## Pd21In8 (I41/a)
ML-r2SCAN results
largest phonon DOS gap: 0 cm⁻¹

## NaMnSb (P4/nmm)
ML-r2SCAN results
largest phonon DOS gap: 4 cm⁻¹

## Sc3Al2Ga3Fe2Ir5 (Pnma)
ML-r2SCAN results
largest phonon DOS gap: 19 cm⁻¹

## K4V2O7 (P212121)
ML-r2SCAN results
largest phonon DOS gap: 282 cm⁻¹

## Mg3ZrO5 (P21/c)
ML-r2SCAN results
largest phonon DOS gap: 13 cm⁻¹

## La3AgGeS7 (P63)
ML-r²SCAN+rVV10 results
largest phonon DOS gap: 60 cm⁻¹

## MgI2 (R-3m)
ML-r²SCAN+rVV10 results
largest phonon DOS gap: 36 cm⁻¹

## AgCd2ScS4 (I-42m)
ML-r2SCAN results
largest phonon DOS gap: 52 cm⁻¹

## C11H9ClN4O4 (P-1)
ML-r²SCAN+rVV10 results
largest phonon DOS gap: 1253 cm⁻¹

## TlAg2RhBr6 (R-3)
ML-r²SCAN+rVV10 results
largest phonon DOS gap: 34 cm⁻¹

## SrIn2Se2Te2 (Cccm)
ML-r²SCAN+rVV10 results
largest phonon DOS gap: 11 cm⁻¹

## RbNaZrO3 (C2/c)
ML-r2SCAN results
largest phonon DOS gap: 18 cm⁻¹